Approximate values from a learned model (not first-principles results).

We ran ML-r2SCAN with HSE06 band edges on a magnesium vacancy defect (v$_\text{Mg}$) in β-magnesium silicide (in the growth that favours it most) (remark: further charges may be stable) and found that its formation energy with Fermi level in mid gap is 1.55 eV.
We ran ML-r2SCAN+rVV10 with HSE06 band edges on an antimony-on-copper antisite defect (Sb$_\text{Cu}$) in Ho$_{3}$Cu$_{3}$Sb$_{6}$Te$_{6}$As$_{2}$ (I$\bar{4}$3d, #220) (in the growth that favours it most) (remark: further charges may be stable) and found that its formation energy with Fermi level in mid gap is 1.95 eV.
When interstitial hydrogen (H$_\text{i}$) in ordered Mg$_{0.5}$Cd$_{0.5}$Te (P3m1, #156) (in the growth that favours it most) is calculated with ML-r2SCAN+rVV10 with HSE06 band edges (remark: further charges may be stable), the formation energy with Fermi level in mid gap is 1.98 eV.
We ran ML-r2SCAN+rVV10 with HSE06 band edges on phosphorus on the sulfur site (P$_\text{S}$) in lithium thioantimonite (Pna2$_{1}$, #33) (in the growth that favours it most) (remark: further charges may be stable) and found that its formation energy with Fermi level in mid gap is 1.89 eV.
We ran ML-r2SCAN+rVV10 with HSE06 band edges on a cadmium vacancy defect (v$_\text{Cd}$) in CdZn$_{4}$Se$_{4}$S (R3m, #160) (in the growth that favours it most) (remark: further charges may be stable) and found that its formation energy with Fermi level in mid gap is 1.05 eV.
We ran ML-r2SCAN with HSE06 band edges on cadmium on the aluminum site (Cd$_\text{Al}$) in aluminum nitride (P6$_{3}$mc, #186) (in the growth that favours it most) (remark: further charges may be stable) and found that its formation energy with Fermi level in mid gap is 2.91 eV.
We ran an ML model of the study of a defect (r2SCAN, against HSE06's band edges) on iridium on the germanium site (Ir$_\text{Ge}$) in Cd$_{2}$SnGeP$_{4}$ (P2$_{1}$/m, #11) (remark: further charges may be stable) and found that its defect's formation energy in mid-gap, under the growth that favours it is 2.62 eV.
We ran ML-r2SCAN with HSE06 band edges on phosphorus on the silicon site (P$_\text{Si}$) in molybdenum disilicide (P6$_{2}$22, #180) (in the growth that favours it most) (remark: further charges may be stable) and found that its formation energy with Fermi level in mid gap is 1.13 eV.
We ran ML-r2SCAN+rVV10 with HSE06 band edges on Cu on Sn's site in Ag2SnTe2S (Cmc21) (in the growth that favours it most) (remark: further charges may be stable) and found that its formation energy with Fermi level in mid gap is 1.10 eV.
We ran ML-r2SCAN with HSE06 band edges on Nd on Sr's site in SrCuSbOSe2 (P21/m) (in the growth that favours it most) (remark: further charges may be stable) and found that its formation energy with Fermi level in mid gap is 0.88 eV.
When gadolinium on the strontium site (Gd$_\text{Sr}$) in alpha-strontium aluminate (in the growth that favours it most) is calculated with ML-r2SCAN with HSE06 band edges (remark: further charges may be stable), the formation energy with Fermi level in mid gap is -1.00 eV.
When V on Sn's site in ZnSnN2 (Pna21) is calculated with an ML model of the study of a defect (r2SCAN, against HSE06's band edges) (remark: further charges may be stable), the defect's formation energy in mid-gap, under the growth that favours it is -0.09 eV.